Surrogate-model predictions

ML-predicted HSE06 predicts that the 1NN complex of substitutional Ti on the Hf site with B occupying one Hf site in baddeleyite-type HfO2 has a complex binding energy, B_Hf(+2) + Ti_Hf(0) → B_Hf–Ti_Hf(+2) of 0.44 eV. ML-estimated HSE06 predicts that Sc in place of one Ga atom next to an O interstitial in β-Ga2O3 (remark: shallow levels aren't counted) has a +1/0 level relative to the VBM of 1.38 eV. ML-HSE06 gives a complex of As substituting for O and Y substituting for Ti in anatase TiO2 [I41/amd] a binding energy at E_F = the host's own trapped hole's level of 0.09 eV. surrogate r2SCAN predicts that the interstitial S atom in the +1 charge state in SiGe, ordered as zinc blende (the real alloy is random) has a migration energy of 1.32 eV. surrogate HSE06 predicts that the nearest-neighbour pair of substitutional In on the C site and Co on the Si sublattice in 4H-SiC [P63mc] has a binding energy with the Fermi level at mid-gap of 1.62 eV. ML-predicted HSE06 predicts that As at a site normally held by Ge and a single Cu interstitial on neighbouring sites in germanium has a binding energy in the neutral charge state of 0.1 eV. estimated r2SCAN gives Te atom at an interstitial site in the -2 charge state in ZrSiO4 (zircon-type) an energy barrier for diffusion (excluding formation) of 0.59 eV. ML-estimated r2SCAN predicts that Co on interstitial sites in the +3 charge state in ZrO2 (monoclinic) has a diffusion barrier of 3.41 eV. surrogate HSE06 predicts that Zn on La's site next to interstitial Na in hexagonal La2O3 [P-3m1] (remark: shallow levels aren't counted) has a ε(+1/0) referenced to the valence band edge of 0.77 eV. surrogate HSE06 predicts that N on Si's site next to interstitial Na in diamond cubic Si [Fd-3m] has a fixed-charge binding energy for N_Si(-1) + Na_i(+1) → N_Si–Na_i(0) of 1.16 eV. ML-predicted r2SCAN predicts that Sb interstitial carrying total charge +3 in α-Al2O3 has an activation energy for migration of 3.08 eV. ML-HSE06 gives the Y_i defect directly beside As on the Y sublattice in cubic Y2O3 [Ia-3] (remark: shallow levels aren't counted) a transition level above valence band (+1/0) of 4.29 eV. ML-predicted HSE06 predicts that Nb substituting for Ga in the first coordination shell of substitutional Br on the N site in alpha-GaN (remark: shallow levels aren't counted) has a +2/0 charge-state transition energy above the VBM of 2.86 eV. surrogate HSE06 predicts that a Be atom occupying a Si site paired with Sr on the Si site in α-quartz SiO2 has a Fermi-level-dependent binding energy at the conduction band's bottom of -2.13 eV. ML-HSE06 gives the nearest-neighbour configuration of the Be_B substitutional defect and Ga occupying one B site in h-BN [P63/mmc] a binding energy with the Fermi level at mid-gap of -0.05 eV. surrogate HSE06 gives N on the O site paired with a Re_In substitution in bixbyite In2O3 [Ia-3] (remark: shallow levels aren't counted) a distance of the +5/+3 level below the conduction band of 2.29 eV. ML-estimated HSE06 gives substitutional La on the In site adjacent to the N_i defect in zinc-blende InP an energy released by the reaction La_In(0) + N_i(0) → La_In–N_i(0) of 0.34 eV. surrogate HSE06 gives selenium at an oxygen site beside a C_O substitution in rutile SnO2 (remark: shallow levels aren't counted) a depth of the +4/+2 level below the CBM of 1.45 eV. ML-predicted HSE06 gives a nearest-neighbor pair of W in place of one Sr atom and B in place of one Ti atom in tetragonal SrTiO3 [I4/mcm] (remark: shallow levels aren't counted) a (+3/+2) level measured from the valence band maximum of 1.96 eV. ML-estimated HSE06 gives the 1NN complex of C substituting for Mg with a single C atom replacing Mg in MgO [Fm-3m] (remark: shallow levels aren't counted) a 0/-2 thermodynamic level (from VBM) of 5.15 eV. estimated HSE06 predicts that the C_Zn-Sr_Zn pair in zincite (ZnO) (remark: shallow levels aren't counted) has a +2/0 charge-state transition energy above the VBM of 2.23 eV. ML-predicted HSE06 gives the Be-on-Al substitution and a single Sn atom replacing Al side by side in 2H-AlN (remark: shallow levels aren't counted) a +1/0 thermodynamic level (from VBM) of 0.46 eV. surrogate HSE06 gives the first-neighbour pair formed by a single Zn vacancy and a single Cd atom replacing In in InGaZnO4 [P2/m] (an ordered alloy) a binding energy associated with Cd_In(-1) + v_Zn(-2) → Cd_In–v_Zn(-3) of -0.6 eV. ML-HSE06 gives the C_Se-F_Se pair in 2H-WSe2 (remark: shallow levels aren't counted) a thermodynamic 0/-1 level above the valence band of 0.57 eV.